According to ML-HSE06, a vanadium-on-Mg substitution in MgO (remark: further charges may be stable) has a charge-state transition level (0/1-) referenced to the VBM of 6.16 eV.
According to ML-r²SCAN, the (001) surface of Sc2CoSi2 (C2/m) has a WF of 3.55 eV.
At the ML-r²SCAN with HSE06 band edges level, C_Ge in melilite-type Ba₂MgGe₂O₇ (remark: further charges may be stable) shows a charge-state transition level (1+/0) referenced to the VBM of 1.46 eV.
At the ML model of a dielectric-dependent hybrid + SOC level, the NaTa₀.₇₅Sb₀.₂₅O₃/BiSc₀.₅Lu₀.₅O₃ heterojunction, (001) orientation, at the in-plane lattice constant of SrTiO₃ (remark: this method failed a lab check) shows a band offset VBM(NaTa₀.₇₅Sb₀.₂₅O₃) − VBM(BiSc₀.₅Lu₀.₅O₃) of -1.44 eV.
At the ML-r²SCAN level, Ba3BRhO6 (R-3c) (remark: without LO-TO splitting) shows a maximum zone-center phonon frequency (no LO-TO splitting) of 953 cm⁻¹.
According to ML-HSE06 + SOC, the ZnSeTe (Te content 31.25%)/Al₀.₁₂₅Ga₀.₈₇₅As₀.₇₅Sb₀.₂₅ heterojunction, (110) orientation, at the in-plane lattice constant of Ge (remark: this method failed a lab check) has a band offset VBM(ZnSe₀.₆₈₇₅Te₀.₃₁₂₅) − VBM(Al₀.₁₂₅Ga₀.₈₇₅As₀.₇₅Sb₀.₂₅) of -0.73 eV.
At the ML-RPBE level, the Cu₂MgGeTe₄(001) surface (No. 121) shows an E_ads of OH (RPBE) of 0.94 eV.
According to ML-r²SCAN+rVV10, CaSnH₁₂C₁₁N₁₂O₉ (No. 63) has a predicted electronic band gap of 4.11 eV.